Estimates for ideal, clean interfaces

formula	method	remark	W_sep [J m-2]
orthorhombic Pd3S (111) deposited on cubic sodium fluoride (100)	ML-r²SCAN+rVV10	this method failed a lab check: work of separation	0.57
tetragonal barium tritelluride (100) deposited on orthorhombic germanium selenide (100)	ML-r²SCAN+rVV10	-	0.24
hexagonal zirconium diboride (10-11) deposited on MgCu2-type NdPt2 (110)	ML-r²SCAN+rVV10	-	3.36
cubic lanthanum antimonide (100) deposited on hexagonal molybdenum phosphide (10-10)	ML-r²SCAN+rVV10	-	1.48
orthorhombic iron monoboride (110) deposited on tetragonal BaNb4O6 (001)	ML-r²SCAN+rVV10	-	1.48
Pnma TiSi(001) on Pm-3m TiRu(111)	ML-r²SCAN+rVV10	-	3.84
matlockite-type barium hydride bromide (001) deposited on B1 lithium hydride (100)	ML-r²SCAN+rVV10	-	0.2
cubic LaPd3 (110) deposited on orthorhombic yttrium orthoaluminate (100)	ML-r²SCAN+rVV10	this method failed a lab check: work of separation	1.47
cubic hafnium carbide (100) deposited on B2 SmRh (100)	ML-r²SCAN+rVV10	-	3.21
tetragonal InGaSb2 (100) [zincblende (110)] deposited on tetragonal magnesium fluoride (100)	ML-r²SCAN+rVV10	-	0.22
interface between copper (001) and germanium dioxide (0001) (quartz structure)	ML-r²SCAN+rVV10	this method failed a lab check: a work of adhesion's change between two substrates	0.53
P4/mbm Hf3Ge2(110) on P63/mmc PdTe(0001)	ML-r²SCAN+rVV10	-	3.64
cubic TmAu (100) deposited on cubic LaPd3 (110)	ML-r²SCAN+rVV10	-	3.46
tetragonal dimolybdenum boride (001) deposited on hexagonal molybdenum mononitride (10-10)	ML-r²SCAN+rVV10	-	5.05
tetragonal Nb4O5 (100) deposited on cubic cadmium fluoride (110)	ML-r²SCAN+rVV10	this method failed a lab check: work of separation	2.42
interface between antimony (0001) and Y-terminated yttrium diboride (11−21) (aluminium diboride structure)	ML-r²SCAN+rVV10	this method has passed no lab check, and failed one on pairs that react	1.37
monoclinic niobium triselenide (10-1) deposited on tetragonal molybdenum disilicide (001)	ML-r²SCAN+rVV10	-	0.68
interface between chromium (110) and vanadium monoboride (101) (CrB structure)	ML-r²SCAN+rVV10	this method has passed no lab check, and failed one on pairs that react	4.41
hexagonal Zr5Si3 (0001) deposited on CrB-type nickel monoboride (111)	ML-r²SCAN+rVV10	-	3.38
hexagonal Zr3Al3C5 (0001) deposited on cubic Pd13Te3 (111)	ML-r²SCAN+rVV10	-	3.57
orthorhombic BaAg2 (121) deposited on tetragonal tin dioxide (101)	ML-r²SCAN+rVV10	this method failed a lab check: work of separation	1.96
tetragonal tungsten disilicide (110) deposited on orthorhombic CaAg (001)	ML-r²SCAN+rVV10	-	2.15
cubic TiW (100) [bcc (100)] deposited on cubic gallium antimonide (110)	ML-r²SCAN+rVV10	this method failed a lab check: work of separation	2.71
hexagonal YGa2 (10-11) deposited on hexagonal niobium gallium carbide (0001)	ML-r²SCAN+rVV10	-	3.55